Calculated results with some random noise added

Calculations on B on the Si site paired with substitutional Mg on the Si sublattice in α-quartz SiO2 with approximate HSE06 yield a -1/-2 charge-state transition energy above the VBM of 3.83 eV.
Calculations on the S_As-H_i complex in zinc-blende GaAs with approximate HSE06 yield a binding energy when E_F lies at the conduction band's bottom of 0.78 eV.
With approximate r2SCAN, we obtain for mobile interstitial Cl [-1] in SnO (P4/nmm) (tetragonal) a migration barrier (within the (0 0 1) plane) of 0.19 eV.
With approximate HSE06, we obtain for W on Hf's site next to a vacancy of O in monoclinic HfO2 a binding energy (positive if they attract) (W_Hf(0) + v_O(+2) → W_Hf–v_O(+2)) of -0.02 eV.
With approximate HSE06, we obtain for the N vacancy and Hf substituting for Al side by side in wurtzite AlN (P63mc) a ε(+2/+1) referenced to the valence band edge of 2.73 eV.
Calculations on Ge on Si's site next to interstitial C in 4H-SiC (P63mc) with approximate HSE06 yield a pair binding energy for a Fermi level at the conduction band's bottom of -0.32 eV.
Calculations on niobium on the tungsten site beside substitutional nitrogen on the sulfur sublattice in 2H-WS2 (P63/mmc) with approximate HSE06 yield a fixed-charge binding energy for N_S(-1) + Nb_W(-1) → N_S–Nb_W(-2) of -0.52 eV.
With approximate HSE06, we obtain for a complex of a fluorine atom occupying an oxygen site and strontium replacing a lanthanum atom in hexagonal La2O3 (P-3m1) (remark: a level of F_O(0) may be missing) a neutral complex dissociation energy of 4.94 eV.
Calculations on a complex of a missing nitrogen atom and a hydrogen atom at an interstitial site in sinoite (Si2N2O) with approximate HSE06 (remark: v_N–H_i(0) can rearrange into a lower defect; v_N–H_i can rearrange into a lower defect; v_N(0) can rearrange into a lower defect; v_N can rearrange into a lower defect) yield a charge-neutral pair binding energy of 3.59 eV.
Calculations on vacancy-mediated sulfur diffusion in Y3Al5O12 (Ia-3d) (garnet, on O's site, paired with a vacancy of O, charge +2) with approximate HSE06 yield a migration barrier (in all three dimensions) of 2.13 eV.
With approximate r2SCAN, we obtain for Cl migration by the vacancy mechanism in LaAlO3 (R-3c) (rhombohedral, on O's site, paired with a vacancy of O, charge +3) (remark: The guest and the vacancy have formal charges of one sign, so they may repel, and be kept together only by the definition) a kinetic barrier to long-range diffusion (in all three dimensions) of 1.12 eV.
Calculations on the -2 state of Ca-site Mg with an adjacent Ca vacancy in CaF2 (fluorite-type) with approximate r2SCAN yield a migration barrier (in all three dimensions) of 1.44 eV.
With approximate HSE06, we obtain for one N atom in place of a host O atom as a nearest neighbour of a single Zr atom replacing Al in alpha-Al2O3 (R-3c) (remark: N_O–Zr_Al(+4) may not be converged; the host may rearrange around N_O–Zr_Al(+4)) a transition level for +4/+2 relative to the VBM of 1.07 eV.
Calculations on interstitially diffusing C in rock-salt TiN with approximate r2SCAN yield a migration barrier (in all three dimensions) of 1.73 eV.
With approximate HSE06, we obtain for a vacancy of O next to a vacancy of O in argutite (GeO2) (remark: v_O–v_O(+4) may not be converged) a binding energy associated with v_O(+2) + v_O(+2) → v_O–v_O(+4) of -0.75 eV.
With approximate HSE06, we obtain for Al on Si's site next to Al on Si's site in diamond cubic Si a E_C − ε(0/-1) of 1.47 eV.
Calculations on Cd at a site normally held by Ga immediately neighbouring the V_Ga defect in zinc-blende GaP (F-43m) with approximate HSE06 (remark: Cd_Ga–v_Ga(0) can rearrange into a lower defect; the host may rearrange around Cd_Ga–v_Ga(0); Cd_Ga–v_Ga can rearrange into a lower defect) yield a 0/-2 ionization level above the VBM of 1.25 eV.
Calculations on the first-neighbour pair formed by a vacancy left by a missing N atom and C substituting for B in cubic BN with approximate HSE06 (remark: C_B–v_N can rearrange into a lower defect; v_N can rearrange into a lower defect) yield a binding energy (positive if they attract) (C_B(+1) + v_N(-1) → C_B–v_N(0)) of 2.86 eV.
With approximate r2SCAN, we obtain for interstitial B carrying total charge +3 in ZnO (wurtzite) a hopping barrier for long-range diffusion (within the (0 0 1) plane) of 1 eV.
With approximate HSE06, we obtain for Li occupying one Be site directly beside one Li atom in place of a host Be atom in wurtzite BeO a binding energy (positive if they attract) (Li_Be(-1) + Li_Be(-1) → Li_Be–Li_Be(-2)) of -0.48 eV.
Calculations on mobile interstitial Cl with charge +1 in Ga2O3 (β-phase) with approximate HSE06 yield an energy barrier for diffusion (excluding formation) (along [0 1 0]) of 0.27 eV.
Calculations on an In vacancy next to a missing O atom in InGaZnO4 (P2/m) (an ordered alloy) with approximate HSE06 yield a Fermi-level-dependent binding energy at mid-gap of 2.66 eV.
Calculations on La on the Hf sublattice and Ta substituting for Hf side by side in Hf0.5Zr0.5O2 in hafnia's polar orthorhombic form, with Hf and Zr in alternate (001) planes with approximate HSE06 (remark: some electrons of La_Hf–Ta_Hf(-3) may be the host's own) yield a binding energy (attraction positive) for La_Hf(-1) + Ta_Hf(-2) → La_Hf–Ta_Hf(-3) of -0.01 eV.
Calculations on substitutional aluminum on the silicon sublattice next to carbon replacing a silicon atom in beta-Si3N4 (P63/m) with approximate HSE06 (remark: the host may rearrange around Al_Si–C_Si(+1)) yield an energy released by the reaction Al_Si(0) + C_Si(+1) → Al_Si–C_Si(+1) of 0.95 eV.